Approximate values: calculated results with some random noise added.

For H migration by the interstitial mechanism in GaP (F-43m, zinc-blende, charge -1), we find the approximate HSE06 migration barrier for 3D diffusion to be about 1.35 eV.
In approximate HSE06, the migration barrier height along [0 0 1] associated with diffusion of interstitial hafnium in ZrSiO<sub>4</sub> (I4<sub>1</sub>/amd, zircon-type, q=+4) is about 1.9 eV.
Modelling La migration by the interstitial mechanism in BN (F-43m, zinc-blende, charge +3) (remark: In r2SCAN a form with the displaced host atom further from the guest, or the host further rearranged, lies up to 1.0 eV below the lowest compact form) with approximate HSE06, one finds that the migration barrier for 3D diffusion is 4.4 eV.
The approximate r2SCAN prediction for the (0 0 1) in-plane migration barrier of diffusion of interstitial aluminum in La<sub>2</sub>O<sub>3</sub> (P-3m1, hexagonal, q=+3) (remark: The lowest form distorts the whole of the smaller supercell, so paths through it had only the larger one's lighter search; The lowest form's or the saddle's largest moves, in the smaller cell and then in HSE06, add up to over 0.8 Å, so HSE06's value is less sure) is about 2.0 eV.
Note on diffusion of interstitial bromine in BN (F-43m, zinc-blende, q=-1): migration barrier for 3D diffusion with approximate HSE06 is 4.0 eV.
